LaNbO4 [Pnna], interstitial Cu
functional: an ML model of the study of a defect (r2SCAN, against HSE06's band edges)
remark: further charges may be stable
defect's formation energy in mid-gap, under the growth that favours it: 1.2 eV

magnesium telluride (MgTe) [P63mc], O_Te center, optimal growth conditions for forming the defect
functional: ML-r2SCAN+rVV10 with HSE06 band edges
remark: further charges may be stable
formation energy with Fermi level in mid gap: 2.0 eV

Be3Al2N4 [P63/mmc], Ag on N's site
functional: an ML model of the study of a defect (r2SCAN, against HSE06's band edges)
remark: further charges may be stable
defect's formation energy in mid-gap, under the growth that favours it: 5.9 eV

SnGeO4 [Cmmm], Al_Ge center
functional: an ML model of the study of a defect (r2SCAN, against HSE06's band edges)
remark: further charges may be stable
defect's formation energy in mid-gap, under the growth that favours it: 1.0 eV

EuHfS3 [Pnma], Eu_S center, optimal growth conditions for forming the defect
functional: ML-r2SCAN+rVV10 with HSE06 band edges
remark: further charges may be stable
formation energy with Fermi level in mid gap: 2.7 eV

SrY6O4(PO4)4 [C2/m], O vacancy, in the growth that favours it most
functional: ML-r2SCAN with HSE06 band edges
remark: further charges may be stable
formation energy with Fermi level in mid gap: 0.7 eV

RbRhS2 [P-3m1], H_i center
functional: an ML model of the study of a defect (r2SCAN, against HSE06's band edges)
remark: further charges may be stable
defect's formation energy in mid-gap, under the growth that favours it: 1.8 eV

Li2Sn2Te3 [R-3m], H_i center
functional: an ML model of the study of a defect (r2SCAN, against HSE06's band edges)
remark: further charges may be stable
defect's formation energy in mid-gap, under the growth that favours it: 1.6 eV